Estimated by a model fitted to DFT

Within ML-estimated r2SCAN+rVV10, cubic FeNi₃(110)/trigonal La₂O₃(0001) (remark: this method failed a lab check: work of separation) is found to have a work of interfacial separation of 1.92 J m⁻².

Within ML-estimated r2SCAN+rVV10, La(001) on SrMoO3(110) (cubic perovskite structure) (remark: this method has passed no lab check, and failed one on pairs that react) is found to have a work of separation (WoS) of 2.32 J m⁻².

Within ML-estimated r2SCAN+rVV10, hexagonal MgB₂(10-11)/413 MAX phase AlTi₄N₃(0001) is found to have a work of interfacial separation of 4.23 J m⁻².

the Pt(111)/WSi-terminated W₅Si₃(110) interface was studied in ML-estimated r2SCAN+rVV10 (remark: this method has passed no lab check, and failed one on pairs that react), where its work of separation (WoS) equals 5.15 J m⁻².